orthorhombic Rb$_{2}$CrAt$_{5}$·H$_{2}$O in Pnma, No. 62; ML-HSE06; optical permittivity ε$_{opt}$ 4.5